Task: estimate the ML-r2SCAN result for Zn6Co5NiPt2 [C2/m].
Answer: Drude plasma frequency 5.04 eV

Task: estimate the ML-r2SCAN result for CaMn2Zn2Ga2 [I4/mmm].
Answer: Drude plasma frequency 3.62 eV

Task: estimate the ML-r2SCAN result for tetragonal Ba5 Ge2 In1 [#140].
Answer: Drude plasma frequency 1.27 eV

Task: estimate the ML-r2SCAN result for tetragonal Ge1 Ni5 Zn2 [#139].
Answer: Drude plasma frequency 4.33 eV

Task: estimate the ML-r²SCAN+rVV10 result for monoclinic Bi3 La6 P1 S1 Sn1 [#12].
Answer: Drude plasma frequency 1.38 eV

Q: What does ML-r²SCAN+rVV10 give for monoclinic Ca1 Hf1 Pb1 Sc1 V4 [#10]?
A: The Drude plasma frequency is 2.03 eV.

Q: What does ML-r2SCAN give for Mo5Re24 [I-43m]?
A: The Drude plasma frequency is 2.11 eV.

Task: estimate the ML-r2SCAN result for monoclinic Al12 As12 Ni2 P3 V16 [#8].
Answer: Drude plasma frequency 1.26 eV

Task: estimate the ML-r2SCAN result for SmPd2Pb [P63/mmc].
Answer: Drude plasma frequency 4.64 eV

Q: What does ML-r2SCAN give for tetragonal Ge1 Ru4 Sc5 [#123]?
A: The Drude plasma frequency is 5.28 eV.

Task: estimate the ML-r2SCAN result for FeCr3Te6 [P-31c].
Answer: Drude plasma frequency 1.78 eV

Q: What does ML-r2SCAN give for Sc3MnFe8 [Pmmm]?
A: The Drude plasma frequency is 3.14 eV.